Approximate values: calculated results with some random noise added.

The segregation energy per defect obtained with approximate DFT (r2SCAN) for a Σ11(332) grain boundary in Ir with substitutional Cl at both the loose and tight sites is -2.49 eV.
Turning to a P–O defect pair (P_{C}–O_{C}) in 4H-SiC (#186), the approximate hybrid DFT (HSE06) metastable transition level below conduction band (+2/+1) amounts to about 2.2 eV.
The approximate r2SCAN with HSE06 band edges data give the hole barrier for Si(111) contacted by ScPd (remark: this method failed its lab check) as about 0.92 eV.
[approximate hybrid DFT (HSE06)] The metastable transition level above valence band (0/-1) for a vacancy–Al defect pair (V_{Sr}–Al_{Ti}) in tetragonal SrTiO₃ (#140) (remark: sensitive to the host's soft mode; the perfect host can distort, which the reference lacks; the host may rearrange around Al_Ti–v_Sr(0)) is 0.3 eV.
For the B-on-Si defect in atomic layer 3 (site 1, next to 4 Si atoms) of the Si/amorphous Zr₀.₅₀Si₀.₅₀ junction, sample 4, the shift of the electron barrier expected from approximate r2SCAN (VASP, relaxed) is 0.15 eV.
Checked the approximate r2SCAN+rVV10 with HSE06 band edges conduction offset (film less substrate) for the tetragonal Sr₂ZnN₂(001)/tetragonal BaO₂(001) heterointerface and got 0.31 eV.
According to approximate DFT (r2SCAN), the migration barrier (in all three dimensions) for Mn migration by the vacancy mechanism in Pt (Fm-3m, fcc, on Pt's site, paired with a vacancy of Pt) (remark: In r2SCAN the guest polarises the host, so that the supercell has 16 Bohr magnetons at the lowest form, and 8 at the saddle) equals about 1.7 eV.
With the approximate DFT (r2SCAN) functional, the conduction band offset (GaAs less Ge) for the interface between the GaAs film and the Ge(001) substrate works out to -0.2 eV.
Density functional theory with approximate r2SCAN+rVV10 puts the work of separation for a trigonal Ho₂O₂Se(01-11)/tetragonal SnO(001) junction at about 0.34 J/m².
System: Ge on Al's site next to interstitial O in alpha-Al2O3 (R-3c); functional: approximate hybrid DFT (HSE06); metastable transition level below conduction band (0/-1): about 5.62 eV.
Using approximate DFT (r2SCAN), we find that the segregation energy (from the interior of AlAs) for Be in place of Al or Ga at the interface of AlAs on GaAs(001) (1.56×10¹⁴ per cm²) is about -0.29 eV.
Going by approximate hybrid DFT (HSE06), the migration barrier (within the (0 0 1) plane) for migration of the Ru interstitial in tetragonal SnO (#129, tetragonal, q = +1, unpaired electrons: 1) (remark: The search reached its limit of time before it had tried every likely hop, so a lower path is likelier than usual) should be 0.9 eV.
In this work, the segregation energy (from the interior of Ge) for substitutional P on the Ge site at the GaAs/Ge(001) interface (2D concentration of 1.55×10¹⁴ atoms per cm²) at the approximate DFT (r2SCAN) level is about -0.23 eV.
For migration of the P interstitial in orthorhombic Si₂N₂O (#36, orthorhombic, q = -1), we find the approximate hybrid DFT (HSE06) migration barrier (along [0 0 1]) to be about 1.2 eV.
For migration of the Ta interstitial in monoclinic Ga₂O₃ (#12, β-phase, q = +3) (remark: In r2SCAN a form with the displaced host atom further from the guest, or the host further rearranged, lies up to 0.5 eV below the lowest compact form), we find the approximate DFT (r2SCAN) migration barrier (along [0 0 1]) to be 1.7 eV.
Here the valence band offset (In0.5Ga0.5As less InP) for the In₀.₅Ga₀.₅As/InP(001) interface is given by approximate hybrid DFT (HSE06) as 0.5 eV.
Approximate HSE06 (VASP, unrelaxed) | Al replacing Ge in layer 1 at an amorphous Ti₀.₅₀(Si,Ge)0.50 contact to Si₀.₅Ge₀.₅ (sample 9, site 4, nearest neighbours: 3 Ti, 2 Ge, 1 Si) | shift of the electron barrier | 0.23 eV
The entry for a Cu–C defect pair (Cuᵢ–C_{O}) in monoclinic HfO₂ (remark: the host may rearrange around C_O–Cu_i(+4); a level of C_O–Cu_i may be missing) records the approximate hybrid DFT (HSE06) metastable transition level above valence band (+4/+3) as 3.0 eV.
